Estimated by a model fitted to DFT

{"compound": "zinc blende GaP", "system": "substitutional Se on the P site next to substitutional Re on the Ga site (Se_P–Re_Ga)", "method": "estimated hybrid DFT (HSE06)", "complex binding energy for neutral defects (positive if bound) [eV]": 1.15}
{"compound": "monoclinic Ga2O3", "system": "substitutional Sc on the Ga site next to substitutional S on the O site (Sc_Ga–S_O)", "method": "ML-hybrid DFT (HSE06)", "complex binding energy for S_O⁴⁺ + Sc_Ga⁰ + h⁺ ⇌ (S_O-Sc_Ga)⁵⁺ (positive if bound) [eV]": 0.24}